Note: every value here is a machine-learned estimate of the named method's result; none was calculated or measured. Some random noise has been added.

We report the surrogate HSE06 incremental binding energy (separate cluster and interstitial minus the combined complex, all neutral) for Ni at an interstitial site held at a monovacancy with two As substituted in its first shell in germanium as 2.9 eV.
System: one F atom in an interstitial position in the first coordination shell of an extra Al atom between lattice sites in SiGe (F-43m); functional: surrogate HSE06; neutral binding energy (referenced to the two isolated neutral defects, positive if pairing is favoured): about 1.5 eV.
Checked the surrogate HSE06 neutral complex binding energy for interstitial Co and La substituting for Si side by side in SiGe and got about 1.82 eV.
Going by surrogate HSE06, the interstitial binding energy (relative to the existing neutral cluster and a distant neutral interstitial, positive if bound) for the complex formed when an interstitial F atom joins the vacancy-dopant cluster SnV in Ge (Fd-3m) should be 1.6 eV.
The cluster binding energy (isolated neutral vacancy and dopants minus the neutral cluster) that surrogate HSE06 assigns to a single BeBV defect in Si (Fd-3m) is about 2.1 eV.
The value we adopt for the surrogate HSE06 defect-defect binding energy of Zn substituting for Ge next to a substitutional Se atom in Ge (Fd-3m) (remark: all defects neutral) is 2.1 eV.
The surrogate HSE06 result for the neutral-pair binding energy (positive when the pair is more stable than its separate neutral parts) of the nearest-neighbour configuration of the Zr_Ge substitutional defect and substitutional P on the Si site in SiGe (F-43m) is 1.58 eV.
The surrogate HSE06 pair binding energy (energy of the isolated neutral defects minus that of the neutral pair) for substitutional Cd on the Ge site next to Ni at a site normally held by Ge in germanium is 0.86 eV.
The short answer is that the surrogate HSE06 neutral complex binding energy for the In_Si substitutional defect next to the Cr interstitial in SiGe is about 1.2 eV.
As for silicon with Re at a site normally held by Si sitting right next to vanadium at an interstitial site, the defect-pair binding energy (all species neutral, positive for attraction) with surrogate HSE06 comes out at 2.17 eV.
In the case of the nearest-neighbour configuration of Ba on the Ge sublattice and Sn substituting for Ge in germanium, the pair stabilization energy (energy saved by combining two neutral defects into a neutral complex) from surrogate HSE06 is about 0.2 eV.
The surrogate HSE06 functional places the binding energy (separated minus paired, all defects neutral) for the nearest-neighbour configuration of substitutional Sc and Li at a site normally held by Si in silicon at about 3.2 eV.
For the defect binding energy (pair and separate parts all uncharged, positive means bound) of the H_i defect directly beside an extra Ru atom between lattice sites in Ge, surrogate HSE06 yields 1.8 eV.
For the binding energy (separated minus paired, all defects neutral) of a substitutional Zr atom as a nearest neighbour of interstitial Hf in Si (Fd-3m), surrogate HSE06 yields 1.9 eV.
This section concerns a cluster of three C and one Mg substituted next to a vacancy in Si (Fd-3m) (remark: all defects neutral), whose cumulative binding energy in surrogate HSE06 is 4.21 eV.
For the total binding energy (neutral cluster relative to all its separate neutral parts, positive if bound) of the Be2Sn2V cluster in Ge (Fd-3m), surrogate HSE06 yields 2.9 eV.
The short answer is that the surrogate HSE06 association energy (energy released on pairing, with all species neutral) for the nearest-neighbour pair of one B atom in an interstitial position and one O atom in place of a host Si atom in SiGe, ordered as zinc blende (the real alloy is random) is about 3.77 eV.
Next is the 1NN complex of Ba substituting for Ge with the Hf_i defect in Ge (Fd-3m), where surrogate HSE06 puts the neutral binding energy (referenced to the two isolated neutral defects, positive if pairing is favoured) at 2.36 eV.
